Output of a DFT surrogate for materials that may not exist:

ML-r2SCAN run on ZnCr2Ni3 (space group P63/mmc), (0001) surface finished: O adsorption energy (r2SCAN) = -0.64 eV
ML-r2SCAN run on Nb4VB6 (space group Cmmm), (110) surface finished: Cl adsorption energy (r2SCAN) = -2.36 eV
an ML model of the study of adsorption in HSE06+D4 (starting from r2SCAN's structures) run on Mo3Ge (space group P-3), (01-11) surface finished: adsorption energy E_ads of CO calculated using HSE06 with the D4 dispersion correction = -2.31 eV
ML-r2SCAN run on Sc₂Co₃Al (010) surface (space group #65) finished: C adsorption energy (r2SCAN) = 0.76 eV
ML-r2SCAN run on SnNb₆S₈ (0001) surface (space group #147) finished: H adsorption energy (r2SCAN) = -0.28 eV
ML-RPBE run on BaPdIn2Sn (space group I4mm), (110) surface finished: C adsorption energy (RPBE) = 3.82 eV
an ML model of the study of adsorption in HSE06+D4 (starting from r2SCAN's structures) run on Nb₂O₅ (010) surface (space group #63) finished: adsorption energy E_ads of H₂O calculated using HSE06 with the D4 dispersion correction = -0.91 eV
ML-r2SCAN run on NdPd₂Mn (110) surface (space group #225) finished: O adsorption energy (r2SCAN) = -1.47 eV